Estimated by a model fitted to DFT

ML-estimated HSE06 run on polar orthorhombic HfO2, complex of an As_Hf substitution and a Hf atom at an interstitial site finished: association energy for As_Hf(-3) + Hf_i(-1) → As_Hf–Hf_i(-4) = 1.96 eV
ML-HSE06 run on diamond cubic Si in Fd-3m, lithium atom occupying a silicon site next to a Pd_Si substitution finished: energy lowering upon pairing, Li_Si(0) + Pd_Si(0) → Li_Si–Pd_Si(0) = 2.23 eV
ML-predicted HSE06 run on 4H-SiC, substitutional O on the C site paired with the Ag_Si substitutional defect at nearest-neighbour distance finished: defect-pair binding energy for Ag_Si(-2) + O_C(+1) → Ag_Si–O_C(-1) = 4.19 eV
ML-estimated HSE06 run on wurtzite GaN, Y occupying one Ga site paired with an extra F atom between lattice sites at nearest-neighbour distance finished: binding energy (positive if they attract) (Y_Ga(0) + F_i(-1) → Y_Ga–F_i(-1)) = 0.76 eV
surrogate HSE06 run on α-Al2O3, Al at an interstitial site as a nearest neighbour of an empty O lattice site finished: binding energy (positive if they attract) (v_O(0) + Al_i(+2) → v_O–Al_i(+2)) = 2.67 eV
ML-predicted HSE06 run on HfZrO4 in Pc, nearest-neighbour configuration of Sb at a site normally held by Hf and the Ge-on-Hf substitution, an ordered alloy finished: binding energy of the neutral pair = 0.19 eV